compound & space group & theory & onset of direct absorption at 1 per μm [eV] \\
\hline
ZnC$_{6}$O$_{8}$N$_{2}$·2H$_{2}$O & No. 15 & ML-r²SCAN+rVV10 shifted to the HSE06 gap & 3.3 \\